Learned estimates of DFT results for known or invented materials (not first-principles results)

When amorphous Si₀.₈₇Ca₀.₁₃Ox is calculated with ML-r2SCAN+rVV10 (remark: a learned potential made the glass), the mass per unit volume is 2.36 g/cc.